ML-r2SCAN+rVV10 gives Sr2ZnAl in R3m a shear modulus of 11.2 GPa.
ML-r2SCAN+rVV10 gives MnH8C10Se2N7 in C2/m a shear modulus of 6.2 GPa.
ML-r2SCAN+U+rVV10 predicts that Na2NpF6 in P321 has a shear modulus of 21.5 GPa.
ML-DFT (r2SCAN) gives Cd2SnSiN4 in Pmn21 a shear modulus of 66 GPa.